Surrogate-model predictions for materials that may not exist (not first-principles results).

At the ML-r²SCAN+rVV10 with HSE06 band edges level, NaInS2(10-11) on Ba2ZnAs2(010) shows a valence offset (film less substrate) of -2.21 eV.

At the ML model of a learned potential level, amorphous SiO2–TiO2–SrO (54 mol% SiO2, 36 mol% TiO2, 10 mol% SrO) shows a density of 3.00 g/cm³.

At the ML-r2SCAN level, the (110) facet of tetragonal TlZr2VO8 (I-42m) shows a surface energy of 1.00 J/m2.

According to ML-r2SCAN, cubic barium oxide (Pm-3m) has a static permittivity of 63.7.

According to ML-r2SCAN, cubic Mn6Co4CuAs12 (Fm-3m) has a predicted band gap of 0.00 eV.

According to an ML model of an optimally tuned hybrid with spin-orbit coupling, Zn3SiAs2Te2 (P-4m2) has a predicted band gap of 1.37 eV.

According to ML-HSE06+SOC, the junction between AlAs0.3125P0.6875 and Ge, pseudomorphic on GaAs(001) (remark: this method failed a lab check) has an electron barrier from the first layer into the second of 0.31 eV.

At the ML-HSE06 level, C2H8AgN2O4Ta (P-1) shows a predicted band gap of 4.47 eV.

At the ML-HSE06 level, monoclinic LaBTeO5 (Cc) shows an electronic permittivity of 3.67.

At the ML-r²SCAN+rVV10 with HSE06 band edges level, In(001)/monolayer PtSe2 (remark: this method failed a lab check) shows an electron barrier of 0.69 eV.

At the ML-r2SCAN level, amorphous Si43Se30S27 (at.%) (remark: a learned potential made the glass) shows a static dielectric constant of 6.36.

At the ML-r²SCAN+U, with HSE06's ε∞ level, monoclinic HfZrV2F6 (C2/c) shows a static permittivity of 9.0.

At the ML model of a dielectric-dependent hybrid+SOC level, the junction between β-In0.5Ga1.5O3 and β-AlIn0.5Ga0.5O3, pseudomorphic on β-Ga2O3(001) (remark: this method failed a lab check) shows a hole barrier from the first layer into the second of 0.11 eV.

According to ML-r2SCAN, the (10-10) surface of YCu5 (P6/mmm) has an adsorption energy of F by r2SCAN of -2.91 eV.

At the ML-r2SCAN level, the (10-12) facet of hexagonal Rh2Co3NiSi3 (P6_3/mcm) shows a work function of 4.74 eV.

At the ML model of the study of a defect (r²SCAN, against HSE06's band edges) level, Be in an interstitial position (Be_i) in orthorhombic Sn3GeO8 (Immm) (remark: further charges may be stable) shows a defect's formation energy in mid-gap, under the growth that favours it of -1.07 eV.

At the ML-r²SCAN+rVV10 level, amorphous Ge58Te37Se5 (at.%) (remark: a learned potential made the glass) shows a density of 5.42 g/cm³.

According to ML-r²SCAN+U, triclinic NaVCu2AgO6 (P-1) has a predicted band gap of 0.42 eV.

According to ML-HSE06, cubic Sn2ZrTiO6 (Fm-3m) has a predicted band gap of 2.55 eV.

At the ML-r2SCAN level, orthorhombic PbGa2O5 (Cmcm) shows a bulk modulus of 157 GPa.

According to ML-r2SCAN, the (010) facet of monoclinic ZnNbN (Pm) has a surface energy of 1.46 J/m2.

At the ML-r2SCAN level, Pt3Pb on top of InP(110) shows an interface energy of -0.56 J/m².

At the ML-r2SCAN level, amorphous Ag32Ge10Te23S35 (at.%) (remark: a learned potential made the glass) shows a static dielectric constant of 19.6.

According to ML-r2SCAN, the Cu3Hf/Al2O3 interface (remark: a learned potential made the glass; this method failed a lab check) has an effective work function of 3.92 eV.

At the ML-HSE06+SOC level, the junction between CdTe and Hg0.25Zn0.0625Cd0.6875Te, pseudomorphic on CdTe(001) (remark: this method failed a lab check) shows a hole barrier from the first layer into the second of -0.15 eV.

At the ML-PBEsol level, the (20-1) facet of monoclinic Rb2NiAuO4 (Cm) shows an ionization energy of 3.21 eV.

At the ML-r²SCAN+rVV10 with HSE06 band edges level, ZrSiTe/monolayer WSSe (S side down) (remark: this method failed a lab check) shows an electron barrier of 0.94 eV.

At the ML-r²SCAN+rVV10 level, LaMg3(110) on top of tetragonal BaTiO3(110) (remark: this method failed a lab check) shows a work of separation of 2.03 J/m².

According to ML-HSE06, the (101) facet of tetragonal Li2AgSiO4 (P4_2/m) (from the bulk band edges) has an ionization energy of 6.46 eV.

At the ML-r2SCAN level, YNi5Ge7 (Imm2) shows a bulk modulus of 131 GPa.

According to ML-r²SCAN+rVV10 with HSE06 band edges, Cd(0001)/monolayer GeSe (remark: this method failed a lab check) has an electron barrier of 0.67 eV.

At the ML-r2SCAN level, monoclinic cesium sulfamate (P2_1/c) shows an electronic permittivity of 2.36.